Machine-learning estimates, not calculations

At the ML-predicted HSE06 level, a defect pair of a W-on-Ga substitution and the K interstitial in GaN (gallium nitride) shows a binding energy (positive if they attract) (W_Ga(+1) + K_i(+1) → W_Ga–K_i(+2)) of -0.25 eV.